Values estimated by a neural network for known or invented materials (not simulated directly):

MgO2 (space group P-3m1), interstitial H
functional: ML-HSE06
remark: further charges may be stable
(+/0) charge transition level above the VBM: 0.81 eV

NbRuSb (space group #216), interstitial H atom (H(i))
functional: ML-r2SCAN with HSE06 band edges
remark: further charges may be stable
(+/0) charge transition level above the VBM: 1.00 eV

In2Se2S (space group I41md), F on Se's site
functional: ML-HSE06
remark: further charges may be stable
(+/0) charge transition level above the VBM: 1.71 eV

MnN8ThU3 (space group #107), N-on-Th antisite defect (NTh)
functional: ML-r2SCAN with HSE06 band edges
remark: further charges may be stable
(+/0) charge transition level above the VBM: 0.63 eV